Machine-learning estimates, not calculations

| Crystal | Space group | Case | Method | Result |
|---|---|---|---|---|
| monoclinic HfO2 | - | Mg on Hf's site next to interstitial Mn | ML-estimated HSE06 | binding energy for all-neutral constituents 5.5 eV |
| zircon-type HfSiO4 | - | substitutional C on the O sublattice paired with Zn in place of one Hf atom | estimated HSE06 | complex binding energy with E_F at the conduction band's bottom -1.28 eV |
| 3C-SiC | - | complex of I on the Si site and O substituting for Si | estimated HSE06 | binding energy (positive if they attract) (Fermi level at the conduction band's bottom) 1.45 eV |
| anatase (TiO2) | - | extra, interstitial nickel atom beside a Ga_O substitution | surrogate HSE06 | binding energy (attraction positive) for Ga_O(0) + Ni_i(+1) → Ga_O–Ni_i(+1) 0.52 eV |
| zinc-blende GaSb | - | Al_Ga-Be_Ga complex | estimated HSE06 | energy gain upon Al_Ga(0) + Be_Ga(-1) → Al_Ga–Be_Ga(-1) -0.02 eV |
| zinc-blende CdTe | - | substitutional As on the Te site with W occupying one Cd site as its nearest neighbour | ML-estimated HSE06 | neutral binding energy 1.44 eV |
| GaAs | - | complex formed by substitutional sulfur on the arsenic site and an interstitial vanadium atom | ML-HSE06 | binding energy (positive if they attract) (S_As(+1) + vanadium_i(+1) → S_As–vanadium_i(+2)) -0.21 eV |
| α-Al2O3 | - | nearest-neighbour configuration of Na on the Al sublattice and an extra N atom between lattice sites | ML-estimated HSE06 | binding energy of the neutral pair 4.22 eV |
| zinc-blende ZnSe | - | C occupying one Se site immediately neighbouring the O_Se substitutional defect | ML-estimated HSE06 | Fermi-level-dependent binding energy at the conduction band's bottom 0.12 eV |
| β-Ga2O3 | - | substitutional Si on the O site as a nearest neighbour of Li substituting for Ga | ML-predicted HSE06 | fixed-charge binding energy (q = +2) 4.82 eV |
| rutile GeO2 | - | Br on O's site next to interstitial H | surrogate HSE06 | binding energy (positive if they attract) (Br_O(+1) + H_i(+1) + 2 e⁻ → Br_O–H_i(0)) -0.2 eV |
| C | Fd-3m | complex of Ge in place of one C atom and an extra, interstitial Cu atom | estimated HSE06 | binding energy of the 0 complex 0.1 eV |
| fluorite CeO2 | - | complex of Lu in place of one Ce atom and an O interstitial | ML-HSE06 | binding energy (positive if they attract) (Lu_Ce(-1) + O_i(+2) → Lu_Ce–O_i(+1)) 0.77 eV |
| wurtzite GaN | P63mc | interstitial Ga paired with interstitial Mn | ML-estimated HSE06 | defect-pair binding energy for Ga_i(+3) + Mn_i(+1) → Ga_i–Mn_i(+4) -0.82 eV |
| silicon | - | H at an interstitial site next to an interstitial F atom | ML-HSE06 | stabilization energy of the pair in F_i(+1) + H_i(-1) → F_i–H_i(0) 1.57 eV |
| low quartz (SiO2) | - | one Na atom in an interstitial position adjacent to interstitial Fe | estimated HSE06 | binding energy, neutral complex from neutral partners 1.11 eV |
| cubic ZnS | - | F at an interstitial site as a nearest neighbour of the V_S defect | estimated HSE06 | binding energy with pair and constituents neutral 2.23 eV |
| orthorhombic Si2N2O | - | C on Si's site next to Ga on N's site | estimated HSE06 | energy lowering upon pairing, C_Si(0) + Ga_N(+1) → C_Si–Ga_N(+1) 2.34 eV |
| bixbyite In2O3 | - | nearest-neighbour configuration of the Ca_In substitutional defect and W substituting for In | ML-predicted HSE06 | energy gain upon Ca_In(-1) + W_In(+3) → Ca_In–W_In(+2) 1.35 eV |
| zinc-blende GaP | - | extra Na atom between lattice sites as a nearest neighbour of an extra H atom between lattice sites | ML-HSE06 | binding energy for H_i(+1) + Na_i(+1) → H_i–Na_i(+2) -0.25 eV |
| monoclinic ZrO2 | P21/c | gallium substituting for oxygen paired with niobium substituting for zirconium | surrogate HSE06 | pair binding energy at total charge -1 1.13 eV |
| diamond-cubic Ge | Fd-3m | P_Ge substitution paired with a cobalt interstitial | ML-estimated HSE06 | fixed-charge binding energy for P_Ge(+1) + Co_i(+1) → P_Ge–Co_i(+2) -0.37 eV |
| alpha-CaF2 | - | nearest-neighbor pair of a V_F vacancy and a Ta_Ca substitution | ML-predicted HSE06 | defect-pair binding energy for Ta_Ca(-2) + v_F(-1) → Ta_Ca–v_F(-3) 0.79 eV |
| bulk 2H-WSe2 | - | Br at a Se site next to substitutional Mo on the W sublattice | ML-HSE06 | equilibrium binding energy at the conduction band's bottom -0.04 eV |